# Surrogate-model predictions for materials that may not exist

Formula & Functional & Shortest nearest-neighbour distance across the interface [Å] \\
\hline
HfN (100) (Fm-3m) covered by ZrSiS (001) (P4/nmm) & ML-r2SCAN+rVV10 & 2.6 \\